Estimated by a model fitted to DFT

[ML-HSE] beta-gallium sesquioxide, Hf–Se defect pair (Hf(Ga)–Se(O)): binding energy of the complex (Fermi level in the middle of the gap, energy released on pairing) = -0.4 eV
[ML-HSE] aluminium nitride (AlN), Te–Na defect pair (Te(N)–Na(i)): binding energy of the complex (Te(N) (q = +2) + Na(i) (q = +1) -> (Te(N)-Na(i)) (q = +3), energy released on pairing) = -0.67 eV
[surrogate HSE] ZnGaInO₄ in P2/m, monoclinic, complex formed by a boron substitutional on zinc and a tungsten substitutional on gallium, an ordered alloy: binding energy of the complex (neutral pair from neutral constituents, energy released on pairing) = -0.05 eV
[surrogate HSE] gallium monoarsenide (GaAs), F–vacancy defect pair (F(As)–V(As)): binding energy of the complex (F(As) (q = +1) + V(As) (q = -1) -> (F(As)-V(As)) (q = 0), energy released on pairing) = 1.16 eV
[ML-HSE] zinc telluride (ZnTe), N–Ta defect pair (N(Te)–Ta(Zn)): binding energy of the complex (N(Te) (q = -1) + Ta(Zn) (q = 0) -> (N(Te)-Ta(Zn)) (q = -1), energy released on pairing) = 0.42 eV
[surrogate HSE] germanium (Ge), O–Zn defect pair (O(Ge)–Zn(Ge)): binding energy of the complex (Fermi level at the conduction band minimum, energy released on pairing) = 0.91 eV
[ML-estimated HSE] m-hafnium(IV) oxide, F–Na defect pair (F(O)–Na(Hf)): binding energy of the complex (Fermi level at the conduction band minimum, energy released on pairing) = 1.21 eV
[ML-estimated HSE] theta-aluminum(III) oxide in C2/m, Ge–H defect pair (Ge(Al)–H(i)): binding energy of the complex (Ge(Al) (q = +1) + H(i) (q = -1) -> (Ge(Al)-H(i)) (q = 0), energy released on pairing) = 1.23 eV
[ML-estimated HSE] bixbyite diindium trioxide, Na–Zn defect pair (Na(In)–Zn(In)): binding energy of the complex (Na(In) (q = -1) + Zn(In) (q = -1) -> (Na(In)-Zn(In)) (q = -2), energy released on pairing) = 0.26 eV
[ML-HSE] 4H-SiC in P63mc, B on Si's site next to W on Si's site: binding energy of the complex (neutral pair from neutral constituents, energy released on pairing) = 2.29 eV
[ML-HSE] elemental silicon (Si), Se–Y defect pair (Se(Si)–Y(Si)): binding energy of the complex (Fermi level in the middle of the gap, energy released on pairing) = 1.87 eV
[ML-estimated HSE] ordered Hf0.5Zr0.5O2 in Pc, Na–vacancy defect pair (Na(Hf)–V(Zr)), an ordered alloy: binding energy of the complex (Fermi level at the host's own trapped hole's level, energy released on pairing) = 1.08 eV